Learned estimates of DFT results for real and hypothetical materials.

K2Co3V2S8(SH)2 (C2/m)
functional: ML-r²SCAN+U and HSE06
maximum IR mode intensity: 649 km/mol

tetragonal Er₂O₂Te (I4/mmm)
functional: ML-r2SCAN
maximum IR mode intensity: 2645 km/mol

triclinic Fe₅As₂RuSe₄O₁₁ (P1̄)
functional: ML-r²SCAN+U and HSE06
maximum IR mode intensity: 2174 km/mol

AgNa2PS4 (Pmn21)
functional: ML-r2SCAN
maximum IR mode intensity: 489 km/mol

trigonal RaB₂SiO₆ (P3₁21)
functional: ML-r2SCAN
maximum IR mode intensity: 2766 km/mol

tetragonal Ba₇Ca₇Ta₄Ti₄V₄O₄₂ (P4̄)
functional: ML-r2SCAN
maximum IR mode intensity: 8399 km/mol

orthorhombic Cs₂AgTaS₄ (Fddd)
functional: ML-r²SCAN+rVV10 and r²SCAN
maximum IR mode intensity: 401 km/mol

monoclinic Li₅NbO₅ (C2/m)
functional: ML-r2SCAN
maximum IR mode intensity: 1873 km/mol

trigonal Mn₂CdGe₂Bi₂S₉ (P31m)
functional: ML-r2SCAN
maximum IR mode intensity: 1779 km/mol

monoclinic InTa₃O₉ (P2₁/m)
functional: ML-r2SCAN
maximum IR mode intensity: 2811 km/mol

BiZn2PO6 (Pnma)
functional: ML-r2SCAN
maximum IR mode intensity: 1182 km/mol

CdV2O5 (Pmmn)
functional: ML-r²SCAN+U and HSE06
maximum IR mode intensity: 1950 km/mol

tetragonal Mn₅Ge₄O₁₈ (P4̄2₁m)
functional: ML-r2SCAN
maximum IR mode intensity: 9470 km/mol

orthorhombic RbMnZrF₇ (Cmcm)
functional: ML-r²SCAN+U and HSE06
maximum IR mode intensity: 635 km/mol

triclinic SrAu₂InTeS₃ (P1)
functional: ML-r²SCAN+rVV10 and r²SCAN
maximum IR mode intensity: 336 km/mol

monoclinic Cs₆K₄Si₅P₁₀ (C2)
functional: ML-r²SCAN+rVV10 and r²SCAN
maximum IR mode intensity: 1261 km/mol

orthorhombic Ag₂Te₄O₁₁ (Pmmn)
functional: ML-r2SCAN
maximum IR mode intensity: 2088 km/mol

Ba3AlS4Cl (Pnma)
functional: ML-r²SCAN+rVV10 and r²SCAN
maximum IR mode intensity: 472 km/mol

Ba2TiTe4 (P21/m)
functional: ML-r²SCAN+rVV10 and r²SCAN
maximum IR mode intensity: 221 km/mol

La3MnGaS7 (P63)
functional: ML-r2SCAN
maximum IR mode intensity: 1267 km/mol

Na2Er2Zr2TeO10 (P21/c)
functional: ML-r2SCAN
maximum IR mode intensity: 2104 km/mol

tetragonal CaAgTeF (P4/nmm)
functional: ML-r2SCAN
maximum IR mode intensity: 548 km/mol

monoclinic Na₂AgWO₆ (C2/m)
functional: ML-r²SCAN and HSE06
maximum IR mode intensity: 2588 km/mol

CdV(PO4)2 (C2/m)
functional: ML-r²SCAN+U and HSE06
maximum IR mode intensity: 3743 km/mol